Li₂CdSiTe₄ in Pc was studied in ML-HSE06 hybrid DFT, where its energy of formation equals -0.65 eV per atom.